Task: estimate the ML-r²SCAN with hybrid band edges result for the La0.9Y0.1O1.5/single-layer molybdenum diselenide interface (remark: a learned potential made the glass; this method failed a lab check).
Answer: ΔEc (La0.9Y0.1O1.5 relative to MoSe2) 3.38 eV